crystal	space group	case	method	remark	result
triclinic BiIn₂RuO₈ (bismuth indium ruthenium oxide)	P1̄, no. 2	-	ML-DFT-r2SCAN	-	mean lattice thermal conductivity with one isotope of each element at 300 K by the Boltzmann equation in r2SCAN 9 W/(m K)
LaMg(100) deposited on BaZrO₃(100)	-	-	ML-r2SCAN+rVV10 with HSE06 band edges	this method failed a lab check	electron barrier 0.3 eV
orthorhombic Hf₃N₄ (hafnium nitride)	Pnma, no. 62	neutral point defect Va_{N}, at the N-rich extreme	ML-DFT-r2SCAN	-	formation energy 3.2 eV
cubic CdSc₂Te₄ (cadmium scandium telluride)	Fd3̄m, no. 227	-	ML-r2SCAN and r2SCAN+rVV10	-	electronic permittivity 10
amorphous Zr52Pb43Ba5 oxide	-	-	ML-r2SCAN+rVV10	a learned potential made the glass	density 6.6 g/cm³
LuBS3	R-3c	-	ML-r2SCAN+U	-	hole mass 1.1 m_e
cubic SrIr intermetallic	Pm3̄m, no. 221	(110)-oriented surface	ML-r2SCAN+rVV10	-	work function 2.7 eV
Mg3Ta2O8	Cmce	Mg and Ta on each other's sites, charge: 0	ML-DFT-r2SCAN	-	energy to exchange two nearby atoms 3.7 eV
orthorhombic Sr₃CrN₃ (strontium chromium nitride)	Cmcm, no. 63	(001)-oriented surface, from the bulk band edges	ML-DFT-r2SCAN	-	ionization energy 2.9 eV
SiO₂(101) (P4₁2₁2) on a TiO₂(101) (P4₂/mnm) substrate	-	-	ML-r2SCAN+rVV10 with HSE06 band edges	-	valence offset (film less substrate) -1.4 eV
fcc Rh	-	dilute limit of Sn doping	ML-DFT-r2SCAN	-	heat of solution from its element -0.7 eV
CuAl(001) deposited on ZnSe(110)	-	-	ML-r2SCAN+rVV10 with HSE06 band edges	this method failed a lab check	electron barrier 0.9 eV
monoclinic Mn₂Al₁₀Ni₃O₅ (manganese aluminum nickel oxide)	P2/m, no. 10	-	ML-DFT-r2SCAN	-	shear modulus 74 GPa
hexagonal La₂BAs	P6₃/mmc, no. 194	(101̄2)-oriented surface	ML-DFT-r2SCAN	-	work function 2.4 eV
Sc3Cu5	P4/mmm	-	ML-DFT-r2SCAN	-	bulk modulus 105 GPa
monoclinic CaNpP₂O₈	C2, no. 5	-	ML-DFT-r2SCAN	-	mean lattice thermal conductivity with one isotope of each element at 300 K by the Boltzmann equation in r2SCAN 2.2 W/(m K)
triclinic C₁₄H₁₂N₂O₈	P1̄, no. 2	-	ML-r2SCAN+rVV10	-	hole mass 9 m_e
a-Al₀.₉Be₀.₁O₁.₄₅/GaN	-	-	ML-r2SCAN with hybrid band edges	a learned potential made the glass; this method failed a lab check	electron barrier 2.6 eV
tetragonal Sr₂Fe₃GaAl₄ intermetallic	P4̄m2, no. 115	-	ML-DFT-r2SCAN	-	estimated band gap 0.0 eV
P63/m LaBr3(10-10) on I-42d CuGaTe2(101)	-	-	ML-r2SCAN+rVV10	this method failed a lab check	work of separation 0.2 J/m²
PdBi₂/Sb₂Te₃ monolayer contact	-	-	ML-r2SCAN+rVV10 with HSE06 band edges	this method failed a lab check	electron barrier -0.3 eV
R-3m RbHoS2(0001) on P63mc BeO(0001)A	-	-	ML-r2SCAN+rVV10 with HSE06 band edges	4f levels left out	valence offset (film less substrate) 6.0 eV
K(110) on MoN-ended MoN(112̄0)	-	-	ML-r2SCAN+rVV10	this method failed a lab check	work of separation 1.1 J/m²
melt-quenched amorphous Al–Y–Si–O (26.1 at.% Al, 7.8 at.% Y, 5.1 at.% Si and 61 at.% O)	-	-	an ML model of a learned potential	-	density 3.4 g/cm³
rhombohedral Ge₄Sb₂Te₇	-	(112̄0)-oriented surface	ML-RPBE	-	adsorption energy of S by RPBE 0.3 eV
cubic ordered K₀.₈₇₅Li₀.₁₂₅Si	Pa3̄, no. 205	-	ML-DFT-r2SCAN	-	formation energy -0.1 eV per atom
Hg3BrClO	P-1	-	ML-r2SCAN+rVV10	-	hole mass 1.3 m_e
hexagonal Hf₇Be₁₀C₂ (hafnium beryllium carbide)	P6̄m2, no. 187	(101̄7)-oriented surface	ML-DFT-PBEsol	-	surface energy 2.5 J/m²
ScPt₃(111) deposited on K₂Se(111)	-	-	ML-r2SCAN+rVV10 with HSE06 band edges	this method failed a lab check	electron barrier 0.7 eV
TeB2	P6/mmm	B and Te on each other's sites, charge: 0	ML-DFT-r2SCAN	-	energy to exchange two nearby atoms 4.4 eV
tetragonal SrPd₄Al₈ intermetallic	I4/mmm, no. 139	-	ML-DFT-r2SCAN	-	shear modulus 72 GPa
two-layer PdTeSe	-	-	ML-r2SCAN+rVV10	this method failed a lab check	work of separation 0.60 J/m²